compound, symmetry, theory, result
La6FeGa2, No. 189, ML-r²SCAN, plasma frequency 1.94 eV
Ta7Mn2ZnCrN10, Cm, ML-r²SCAN, plasma frequency 2.16 eV
YGaPt2Au2, No. 217, ML-r²SCAN, plasma frequency 4.24 eV
Al7Ga3NiPd16, No. 25, "ML-r2SCAN, from the Fermi surface", mean plasma frequency 4.06 eV
VCoSn4, I422, ML-r²SCAN, plasma frequency 2.29 eV
Ta4SiTh, No. 124, "an ML model of the bands' velocities (r2SCAN, with PBEsol's spin-orbit correction)", plasma energy in r2SCAN 2.58 eV
Dy6MgNp2HfS14, No. 10, "ML-r2SCAN+rVV10, from the Fermi surface", mean plasma frequency 1.24 eV
HfZrMoPd, No. 99, ML-r²SCAN, plasma frequency 4.49 eV
PdSn2, Fm-3m, ML-r²SCAN, plasma frequency 6.44 eV
NbSnGe, No. 63, ML-r²SCAN, plasma frequency 3.69 eV
Sr2Pt3AgSb4, No. 115, ML-r²SCAN, plasma frequency 4.03 eV
MnCrB2, Pmn21, ML-r²SCAN, plasma frequency 2.23 eV